Estimates for ideal, clean interfaces

crystal & functional & remark & work of separation per unit area [J m⁻²] \\
\hline
Co2B(101) [I4/mcm]/ZnO(11-20) [P6_3mc] interface & ML-estimated r²SCAN+rVV10 & this method failed a lab check: work of separation & 1.7 \\